Estimates, from a fitted model

Columns: ML-estimated P-wave velocity [m/s]; ML-estimated Debye temperature [K]; ML-estimated enthalpy of formation ΔH_f [eV per atom]; ML-estimated bulk modulus B [GPa]; ML-estimated highest phonon frequency [cm-1]
CuBTeO (space group P4/nmm, No. 129), 4000 232 -0.9 43.9 1180
Cu₂Ga₀.₀₄Sn₀.₉₆S₃, 4600 287 -0.43 67 360
ScNi₀.₉₉Co₀.₀₁Sb, 5381 397 -1.0 108 245
TmCoIn, 4000 255 -0.40 89 237
Ni₂AlZr₂Sb, 5574 392 -0.78 126 317
Cr₂Zn₄MgSe₃S₅, 4900 296 -1.0 71 397
Si0.3Ge0.7C1.017B0.015, 9000 792 0.02 195 892
Sr₀.₄₂Ni₄Sb₇.₈₇Si₄.₁₃, 4700 303 -0.24 91 346
Sn₄In₆MnS₁₄, 3800 229 -0.65 43.8 328
Mg₂Si₀.₇₉Sn₀.₁₉₄Ge₀.₀₀₆Sb₀.₀₁, 6894 508 -0.24 52 284
InCsP₂S₇, 3200 191 -0.68 16.6 611
Ag2ZrSe3 (space group P212121), 3300 173 -0.80 47.6 235
CeO₁₀SSrTi₂, 5920 420 -3.0 92 1069
BeAlPSe, 6808 472 -0.9 87 567
WTc (space group Pm-3m, No. 221), 5312 363 0.00 296 143
Nb₂C, 6876 494 -0.60 236 642